About these data: all values are estimated by a machine-learned model of the named method and are neither calculated nor measured. Some random noise has been added.

With exchange and correlation described by estimated r2SCAN, the work of separation (relaxed, with the impurity staying on whichever surface gives the lower energy) for the interface between Pt(111) and SrMoO4(001) (scheelite structure) containing 2.3 atoms/nm² of S (remark: not checked against measurements) is 0.1 J/m2.
If estimated r2SCAN is used for the Pb(111)/Ta-ended 211 MAX-type Ta2AlC(0001) interface after the addition of P at 8.2 atoms per nm² (remark: not checked against measurements), the resulting relaxed work of adhesion is about 0.44 J/m2.
For Cr(110) on MgO(001) (rock salt structure) with 0.83 ML of B between them (remark: not checked against measurements), the interfacial work of separation at the estimated r2SCAN level of theory is 0.7 J/m2.
The predicted separation energy per unit area (after relaxation, impurity kept on the side that minimizes the energy) for the Al3Sc(111)/NbB(010) (CrB structure) interface after the addition of B at 0.38 monolayer coverage (remark: not checked against measurements), using estimated r2SCAN, is 3.05 J/m2.
Method: estimated r2SCAN; property: relaxed film-substrate work of separation; structure: a film of Cu(111) on Ti-ended Ti2SC(0001) (211 MAX structure) with S at 4.8 atoms per nm² at the interface (remark: not checked against measurements); value: 1.0 J/m².
Estimated r2SCAN+rVV10 | the W(110)/Al2SiO5(001) (andalusite structure) interface with 9.8 S atoms per square nanometre (remark: this method failed a lab check: a work of adhesion's change between two substrates) | relaxed interfacial work of separation | about 0.6 J/m²
The entry for Sb(0001) on fluorite-type CoSi2(111) with Al at a coverage of 3/4 ML between them (remark: not checked against measurements) records the estimated r2SCAN impurity-modified work of separation as 0.54 J/m².
Density functional theory with estimated r2SCAN puts the work of separation for Cr(110) on TaN(110) (rock salt structure) with P at an areal density of 2.4 nm^-2 trapped beneath the film (remark: not checked against measurements) at 4.0 J/m2.
